Predictions of a model fitted to DFT for materials that may not exist:

ML-DFT (r2SCAN) run on Rh6Zn5Cs (Immm, orthorhombic) finished: ε_2 at 3 eV excluding the intraband (Drude) term = 10
ML-DFT (r2SCAN) run on Sr2PtGa (R3m) finished: ε_2 at 3 eV excluding the intraband (Drude) term = 3.5
ML-DFT (r2SCAN) run on VGa3Ni2 (Cmmm, orthorhombic) finished: ε_2 at 3 eV excluding the intraband (Drude) term = 14
ML-DFT (r2SCAN) run on PtBi (P63/mmc, hexagonal) finished: ε_2 at 3 eV excluding the intraband (Drude) term = 10
ML-DFT (r2SCAN) run on Pt4AlGe3 (Pm, monoclinic) finished: ε_2 at 3 eV excluding the intraband (Drude) term = 17
ML-DFT (r2SCAN) run on ScGaRuIn (Pmmm) finished: ε_2 at 3 eV excluding the intraband (Drude) term = 15
ML-DFT (r2SCAN) run on BaCu2In9 (I41/amd, tetragonal) finished: ε_2 at 3 eV excluding the intraband (Drude) term = 9
ML-DFT (r2SCAN) run on Y5Rh6In (Immm, orthorhombic) finished: ε_2 at 3 eV excluding the intraband (Drude) term = 9